Pm-3m HoHg(110) on top of Pa-3 ruthenium ditelluride (100) by ML-r2SCAN+rVV10 with HSE06 band edges (remark: this method failed a lab check; 4f levels left out) => n-type SBH -0.44 eV